Surrogate-model predictions

compound  symmetry  case  functional  result
2H-WS2  -  Mg_W–C_W pair  ML-DFT-HSE06  binding energy E_b (> 0 is attractive) for neutral defects 1.26 eV
sapphire (Al2O3)  -  N_i–Ga_Al pair  ML-predicted DFT-HSE06  binding energy E_b (> 0 is attractive) for neutral defects 0.05 eV
wurtzite BeO  P63mc  vacancy of Be next to interstitial Cu  ML-estimated DFT-HSE06  binding energy E_b (> 0 is attractive) for (V_Be-Cu_i)′ formed from V_Be′′ + Cu_i^• 3.16 eV
monoclinic HfO2  -  Se_O–Mo_Hf pair  ML-DFT-HSE06  binding energy E_b (> 0 is attractive) for (Mo_Hf-Se_O)′′′′ formed from Mo_Hf′′′ + Se_O′ 1.21 eV
α-quartz SiO2  P3221, No. 154  Ga_O–Be_Si pair  estimated DFT-HSE06  binding energy E_b (> 0 is attractive) for E_F at the VBM 6.47 eV
bixbyite In2O3  Ia-3, No. 206  Cl_i–Cu_In pair  ML-estimated DFT-HSE06  binding energy E_b (> 0 is attractive) for (Cu_In-Cl_i)^× formed from Cu_In′ + Cl_i^• 1.15 eV
C  Fd-3m, No. 227  Cl_i–Si_C pair  ML-predicted DFT-HSE06  binding energy E_b (> 0 is attractive) for E_F at the CBM 0.58 eV
beta-Si3N4  P63/m  Mn on Si's site next to Te on N's site  ML-DFT-HSE06  binding energy E_b (> 0 is attractive) for (Mn_Si-Te_N)^•• formed from Mn_Si^• + Te_N^• 0.61 eV
rutile GeO2  P42/mnm  Br on O's site next to Ca on Ge's site  ML-predicted DFT-HSE06  binding energy E_b (> 0 is attractive) for (Br_O-Ca_Ge)′ formed from Br_O^• + Ca_Ge′′ 1.16 eV
wurtzite GaN  P63mc, No. 186  F_N–C_N pair  ML-estimated DFT-HSE06  binding energy E_b (> 0 is attractive) for (C_N-F_N)′ formed from C_N′ + F_N^× 0.42 eV
tetragonal SrTiO3  I4/mcm, No. 140  Cu_Sr–Ag_Ti pair  estimated DFT-HSE06  binding energy E_b (> 0 is attractive) for (Ag_Ti-Cu_Sr)′ formed from Ag_Ti′ + Cu_Sr^× 0.61 eV
diamond-cubic Ge  -  Li_i–Sb_Ge pair  ML-estimated DFT-HSE06  binding energy E_b (> 0 is attractive) for E_F at the VBM -0.3 eV
4H-SiC  -  H_i–Bi_Si pair  ML-DFT-HSE06  binding energy E_b (> 0 is attractive) for (Bi_Si-H_i)^•• formed from Bi_Si^• + H_i^• -0.29 eV
wurtzite AlN  P63mc, No. 186  Re_Al–Li_Al pair  surrogate DFT-HSE06  binding energy E_b (> 0 is attractive) for neutral defects 4.94 eV
zinc-blende BN  -  Ni_i–Cd_B pair  ML-estimated DFT-HSE06  binding energy E_b (> 0 is attractive) for E_F at midgap 1.5 eV
rutile SnO2  P42/mnm  C on O's site next to Zn on Sn's site  ML-DFT-HSE06  binding energy E_b (> 0 is attractive) for (C_O-Zn_Sn)^••••• formed from C_O^•••••• + Zn_Sn′ 4.7 eV
MgO  Fm-3m  Zn on Mg's site next to interstitial Cu  ML-estimated DFT-HSE06  binding energy E_b (> 0 is attractive) for (Zn_Mg-Cu_i)′ formed from Zn_Mg^× + Cu_i′ 0.76 eV
fluorite CaF2  -  O_F–Ba_Ca pair  ML-DFT-HSE06  binding energy E_b (> 0 is attractive) for (Ba_Ca-O_F)^• formed from Ba_Ca^× + O_F^• 0.51 eV
baddeleyite (ZrO2)  -  Zn_Zr–Si_Zr pair  estimated DFT-HSE06  binding energy E_b (> 0 is attractive) for neutral defects 1.01 eV
wurtzite ZnO  -  Sr_Zn–Ag_Zn pair  estimated DFT-HSE06  binding energy E_b (> 0 is attractive) for (Ag_Zn-Sr_Zn)^× formed from Ag_Zn^× + Sr_Zn^× 0.1 eV
zircon-type HfSiO4  -  Y_Si–Cl_O pair  ML-predicted DFT-HSE06  binding energy E_b (> 0 is attractive) for E_F at midgap 1.08 eV
ZrSiO4  I41/amd, No. 141  Be_i–F_O pair  surrogate DFT-HSE06  binding energy E_b (> 0 is attractive) for (F_O-Be_i)^••• formed from F_O^• + Be_i^•• -0.71 eV
Si-I  -  Mn_i–Ge_Si pair  ML-predicted DFT-HSE06  binding energy E_b (> 0 is attractive) for (Ge_Si-Mn_i)^× formed from Ge_Si^× + Mn_i^× 0.02 eV
rhombohedral LaAlO3  R-3c  Sc on La's site next to Se on O's site  ML-estimated DFT-HSE06  binding energy E_b (> 0 is attractive) for neutral defects 0.51 eV